Crystal	Theory	Remark	n-type SBH [eV]
Ag3In on 4H-SiC(0001)	ML-r2SCAN with HSE06 band edges	this method failed a lab check	1.47
AuZn/Ge(111)	ML-r2SCAN with HSE06 band edges	this method failed a lab check	0.71
RuGa/diamond(100)	ML-r2SCAN with HSE06 band edges	this method failed a lab check	4.58
Nb<sub>3</sub>Pt/AlGaN<sub>2</sub>(000-1)	ML-r2SCAN with HSE06 band edges	this method failed a lab check	1.79
NiSb<sub>2</sub>/AlN(0001)	ML-r2SCAN with HSE06 band edges	this method failed a lab check	2.20
ScGa/AlGaN<sub>2</sub>(000-1)	ML-r2SCAN with HSE06 band edges	this method failed a lab check	1.68
TiPt<sub>8</sub>/ZnO(000-1)	ML-r2SCAN with HSE06 band edges	this method failed a lab check	0.30
Pd<sub>3</sub>B/ZnTe(110)	ML-r2SCAN with HSE06 band edges	this method failed a lab check	1.17
Rh<sub>2</sub>Sn/InAlAs<sub>2</sub>(110)	ML-r2SCAN with HSE06 band edges	this method failed a lab check	0.56
Ti5Sn3 on ZnTe(110)	ML-r2SCAN with HSE06 band edges	this method failed a lab check	0.97
RhPb2 on β-Ga2O3(001)	ML-r2SCAN with HSE06 band edges	this method failed a lab check	0.81
Zr2Pd on AlGaAs2(001)	ML-r2SCAN with HSE06 band edges	this method failed a lab check	0.73
Pt<sub>2</sub>Te<sub>3</sub>/GaP(100)	ML-r2SCAN with HSE06 band edges	this method failed a lab check	1.40
ZrOs<sub>2</sub>/AlGaAs<sub>2</sub>(110)	ML-r2SCAN with HSE06 band edges	this method failed a lab check	0.66
TaMoN/α-Ga<sub>2</sub>O<sub>3</sub>(0001)	ML-r2SCAN with HSE06 band edges	this method failed a lab check	0.38
TiNi<sub>2</sub>Ga/BP(110)	ML-r2SCAN with HSE06 band edges	this method failed a lab check	1.37